Surrogate-model predictions

formula; theory; remark; work of separation W_sep [J m-2]
trigonal Ag2F (10-10)/cubic BeTe (110); estimated r2SCAN+rVV10; this method failed a lab check: work of separation; 1.78
orthorhombic Co2Si (001)/tetragonal FePd (001); estimated r2SCAN+rVV10; -; 4.45
rhombohedral Al6Ge5 (11-20)/orthorhombic Y3TaO7 (110); estimated r2SCAN+rVV10; -; 1.59
cubic CoAl (110)/tetragonal MnO2 (110); estimated r2SCAN+rVV10; this method failed a lab check: work of separation; 2.4